Estimates, from a fitted model

# ML-estimated heat of formation [eV/atom]; ML-estimated θ_D [K]; ML-estimated shear modulus G [GPa]
SrNi7Ge2C2: -0.24 342 65
H2SeO3: -0.9 279 12.1
Ce2O2Ge2 (space group C2/m): -2.4 302 46.7
Nb0.476Mo0.476B2 (space group P6/mmm): -0.56 804 203
Rb2CTbCl6: -1.9 169 8.1